This document contains no calculations or measurements, only machine-learned estimates of what each named method would give. Some random noise has been added.

Using estimated HSE06, we find that the pair binding energy (energy of the isolated neutral defects minus that of the neutral pair) for the Zr-on-Si substitution and Ni occupying one Si site on neighbouring sites in silicon is 1.4 eV.
This section concerns the Pb(111)/Ti-ended Ti5Si3(10-11) (Mn5Si3 structure) junction incorporating an amount of S equivalent to 0.92 ML (remark: not checked against measurements), whose relaxed work of adhesion in estimated r2SCAN is 0.48 J/m2.
When the O interstitial and Bi occupying one O site in adjacent positions in the ZnO (P63mc) lattice is treated with estimated HSE06, the binding energy (energy released when two neutral defects form a neutral pair) is 2.3 eV.
The predicted attachment energy (one extra neutral interstitial joining a neutral cluster, positive if bound) for silicon containing interstitial Au attached to a cluster of four Sn substituted next to a vacancy, using estimated HSE06, is about 2.68 eV.
If estimated r2SCAN+rVV10 is used for the Pb(111)/Ti-ended Ti2AlC(0001) (211 MAX structure) interface after the addition of an amount of Cl equivalent to 1.14 ML (remark: this method has passed no lab check, and failed one on pairs that react), the resulting impurity-modified work of separation is 0.5 J/m2.
The segregation energy (dopant energy at the best interface site minus that inside the semiconductor) that estimated r2SCAN assigns to one Zn atom in place of a host Ge atom at the Ca5Si3 (relaxed from COD 1525743)/Ge(001) interface (remark: an idealized interface) is about -0.9 eV.
The estimated HSE06 value of the binding energy for one Ta atom in an interstitial position paired with Bi at a site normally held by O at nearest-neighbour distance in rutile GeO2 (remark: all defects neutral) is 0.2 eV.
Method: estimated HSE06; property: neutral binding energy (referenced to the two isolated neutral defects, positive if pairing is favoured); structure: the P_Se substitutional defect and the V_Se defect in adjacent positions in the zinc-blende ZnSe lattice; value: about 2.59 eV.
Based on estimated r2SCAN, the relaxed work of separation (impurity left on the energetically preferred surface) for the Cr(110)/X2 oxyorthosilicate-type Y2SiO5(001) interface after the addition of a sheet density of 6.9e14 O atoms per cm² (remark: not checked against measurements) is estimated at about 1.0 J/m².
For zinc-blende InP with the Sb-on-P substitution sitting right next to an interstitial Mo atom, estimated HSE06 gives the binding energy (drop in energy from two distant neutral defects to one neutral pair) as 0.5 eV.
